# Predictions of a model fitted to DFT for known or invented materials

ML-r2SCAN+rVV10 run on Be8Zn7CdTe2Se14 (P42/nnm), at 300 K finished: four-phonon scattering as a percentage of all scattering of heat-carrying phonons = 8.4
ML-r²SCAN run on Sc3As2PO12 (Imma, No. 74), at 300 kelvin finished: four-phonon scattering as a percentage of all scattering of heat-carrying phonons = 14.0
ML-r2SCAN+U run on BaSnAs2O8 (P-3, No. 147), at 300 kelvin finished: four-phonon scattering as a percentage of all scattering of heat-carrying phonons = 20.5
ML-r2SCAN+rVV10 run on MgSrBaSb2 (Cmc21, No. 36), at 300 kelvin finished: four-phonon scattering as a percentage of all scattering of heat-carrying phonons = 8.1
ML-r2SCAN+U run on nickelous carbonate (NiCO3) (Pnma, No. 62), at 300 kelvin finished: four-phonon scattering as a percentage of all scattering of heat-carrying phonons = 6.4
ML-r2SCAN+rVV10 run on CrSiS3 (P21/m), at 300 K finished: four-phonon scattering as a percentage of all scattering of heat-carrying phonons = 4.82
ML-r2SCAN+rVV10 run on SrBr2 (Ibam), at 300 K finished: four-phonon scattering as a percentage of all scattering of heat-carrying phonons = 16.5
ML-r2SCAN+U run on WFe3U2Mg6O18 (P21/m, No. 11), at 300 kelvin finished: four-phonon scattering as a percentage of all scattering of heat-carrying phonons = 5.19
ML-r2SCAN+rVV10 run on WNbGaS5 (P3, No. 143), at 300 kelvin finished: four-phonon scattering as a percentage of all scattering of heat-carrying phonons = 4.65
ML-r²SCAN run on Cu2RaO3 (I41/amd, No. 141), at 300 kelvin finished: four-phonon scattering as a percentage of all scattering of heat-carrying phonons = 8.3
ML-r²SCAN run on GaF3 (P63/m), at 300 K finished: four-phonon scattering as a percentage of all scattering of heat-carrying phonons = 7.4
ML-r²SCAN run on sulfur(VI) oxide (SO3) (P21/c, No. 14), at 300 kelvin finished: four-phonon scattering as a percentage of all scattering of heat-carrying phonons = 30.5